formula; symmetry; theory; bulk modulus [GPa]
Ba2NiZn4; No. 139; ML-DFT-r2SCAN; 36.4
Ba3Ti2O8; No. 166; ML-r2SCAN+U; 78